Crystal	Functional	Remark	Work of separation [J/m^2]
two-layer TiBr	ML-r2SCAN+rVV10	this method failed a lab check	0.251
two-layer Nb2MnSe6	ML-r2SCAN+rVV10	this method failed a lab check	0.350
2L-MgCl2 (SG 164)	ML-r2SCAN+rVV10	this method failed a lab check	0.168
two-layer LaOI	ML-r2SCAN+rVV10	this method failed a lab check	0.257